Estimated by a model fitted to DFT

We ran surrogate r2SCAN+rVV10 on Pnma Ir3Si4(100) on Fm-3m MgO(100) (remark: this method failed a lab check: work of separation) and found that its ideal work of separation is 1.03 J/m². When Fm-3m Al(110) on Pnma PdSi(101) is calculated with surrogate r2SCAN+rVV10, the ideal work of separation is 2.18 J/m². We ran surrogate r2SCAN+rVV10 on P6₃/mmc ZrNi₃ (0001) covered by Pm3̄m NdZn (110) and found that its ideal work of separation is 2.96 J/m². We ran surrogate r2SCAN+rVV10 on R3̄m NaLuS₂ (101̄4) covered by Fm3̄m Co (100) (remark: this method failed a lab check: work of separation) and found that its ideal work of separation is 1.34 J/m².